Sc3Nb2Al2Zn6Ir7 (space group P4mm) | ML-GGA-PBEsol | bulk resistivity at room temperature 24.6 micro-ohm cm